Estimates for ideal, clean interfaces

With ML-predicted r²SCAN+rVV10, we obtain for Pca21 HfO2(210) on Fd-3m ZnGa2O4(111) an ideal work of separation of 2.3 J/m^2.

With ML-predicted r²SCAN+rVV10, we obtain for Cu(111)/Sr-ended SrVO3(001) (remark: this method has passed no lab check, and failed one on pairs that react) an ideal work of separation of 1 J/m^2.